Estimates from a network trained on simulations for materials that may not exist.

With ML-r²SCAN+rVV10 with HSE06 band edges, we obtain for a Ni2Si (001) contact to TeO2 (101) (remark: this method failed a lab check) an Ec − EF at the interface of 1.70 eV.